| crystal | symmetry | system | functional | ionization potential (IP) [eV] |
|---|---|---|---|---|
| (1 2 1) NaCdPS4 surface | I-4, No. 82 | - | ML-r2SCAN+rVV10 | 6.2 |
| LaNb(VO4)2(SO4) | C2, No. 5 | (1 1 -1) slab | ML-r2SCAN+rVV10 | 8.1 |
| Ga4AsP3 | I-42m | (102) surface | ML-r2SCAN+rVV10 | 5.5 |
| (1 1 0) Rb2Ge2Se3 surface | P213, No. 198 | - | ML-r2SCAN+rVV10 | 4.2 |
| K3NaZnP14 | P1 | (321) surface | ML-DFT-r2SCAN | 4.3 |
| PSbS | P212121 | (014) surface | ML-r2SCAN+D4 | 5.4 |
| (0001) Na2OsF7 surface | P-3, No. 147 | - | ML-DFT-r2SCAN | 7.4 |
| Am2AlH7 | C2/c | (11-1) surface | ML-DFT-r2SCAN | 3.3 |
| (1 0 0) BaPtI4 surface | I4/mcm, No. 140 | - | ML-r2SCAN+D4 | 6.0 |
| (1 0 0) La2ThS5 surface | Pnma, No. 62 | - | ML-DFT-r2SCAN | 5.6 |
| Pb4Gd2O7 | P-1 | (001) surface | ML-r2SCAN+rVV10 | 4.8 |
| LiSr4NSe3 | P-3m1 | (10-15) surface | ML-r2SCAN+rVV10 | 3.6 |
| (1 0 2) AgFe2InTe4 surface | I-42m, No. 121 | - | ML-r2SCAN+rVV10 | 5.0 |
| (0 0 1) Cu2BeSnTe4 surface | I-42m, No. 121 | - | ML-DFT-r2SCAN | 4.7 |
| (0 0 1) CaZr2SnS6 surface | C2/m, No. 12 | - | ML-r2SCAN+rVV10 | 5.4 |
| (1 1 0) CaZr5O11 surface | Cmcm, No. 63 | - | ML-DFT-r2SCAN | 6.6 |